Machine-learning estimates, not calculations

| Compound | Space group | System | Theory | Remark | Result |
|---|---|---|---|---|---|
| monoclinic hafnium oxide | P21/c | (Al_Hf + Cr_i) complex | surrogate HSE06 | shallow levels aren't counted | charge-state transition level (+2/+1) referenced to the VBM 2.52 eV |
| monoclinic zirconia | - | (Al_Zr + Zn_Zr) complex | estimated HSE06 | - | complex binding energy (energy cost of separating the pair) for neutral defects 1.29 eV |
| In2O3 | Ia-3 | B migration by the interstitial mechanism, bixbyite, charge +1 | ML-estimated r2SCAN | - | migration barrier 1.5 eV |
| wurtzite GaN | P63mc | C on Ga's site next to Cl on N's site | ML-HSE06 | - | complex binding energy (energy cost of separating the pair) for Fermi energy at the valence band edge 0.19 eV |